## Ca2FeRhO6 (space group P-1)
ML-DFT (r2SCAN) results
ħω_p (r²SCAN): 1.6 eV

## AuPd5Sr8 (space group I-4)
ML-DFT (r2SCAN) results
bare plasma frequency ωpl: 2.4 eV

## HfRh6Zn5 (space group Cmmm)
ML-DFT (r2SCAN) results
bare plasma frequency ωpl: 4.8 eV

## ScHfPd2 (space group P4/mmm)
ML-DFT (r2SCAN) results
bare plasma frequency ωpl: 5.8 eV

## Ir15Mn4Si (space group P4/mmm)
ML-DFT (r2SCAN) results
bare plasma frequency ωpl: 4.2 eV

## GaSb4Te3 (space group P2/c)
ML-DFT (r2SCAN) results
bare plasma frequency ωpl: 5.0 eV

## Bi3ScSr (space group Cmcm)
ML-DFT (r2SCAN) results
bare plasma frequency ωpl: 3.6 eV

## InPtV6 (space group Pm-3)
ML-DFT (r2SCAN) results
bare plasma frequency ωpl: 2.0 eV

## Nb18V7PdPt7 (space group P4/mmm)
ML-DFT (r2SCAN) results
bare plasma frequency ωpl: 2.9 eV

## Cu3Ge2Sr (space group P6_3/mmc)
ML-DFT (r2SCAN) results
bare plasma frequency ωpl: 5.4 eV

## Ga2MnSr6 (space group P-62m)
ML-DFT (r2SCAN) results
bare plasma frequency ωpl: 1.7 eV

## PoSbZr6 (space group I2_13)
ML-DFT (r2SCAN) results
bare plasma frequency ωpl: 2.2 eV